{"compound": "C₁₂H₈Hg₂I₄N₆", "space_group": "P-1, triclinic", "method": "ML-GW (G₀W₀@r2SCAN)", "estimated E_gap [eV]": 2.99}
{"compound": "BiInNa₂Se₄", "space_group": "P2/c, monoclinic", "method": "ML-DFT-HSE06", "estimated E_gap [eV]": 1.56}
{"compound": "Al₃As₅Ba₃", "space_group": "R-3c, rhombohedral", "method": "ML-DFT-HSE06", "estimated E_gap [eV]": 2.02}
{"compound": "As₂Fe₂Mg", "space_group": "P2/c, monoclinic", "method": "ML-DFT-HSE06", "estimated E_gap [eV]": 0.19}